Task: estimate the ML-r²SCAN result for the (010) surface plane of monoclinic K₄Sc₁₄Se₂₁ (potassium scandium selenide) (C2/m).
Answer: adsorption energy of CO calculated with the r²SCAN functional -1.0 eV

Task: estimate the ML model of the study of adsorption in HSE06+D4 (starting from r2SCAN's structures) result for the (001) surface plane of tetragonal CN₂TaU₂ (I4/mmm).
Answer: adsorption energy of hydrogen from HSE06 with the D4 dispersion correction -0.1 eV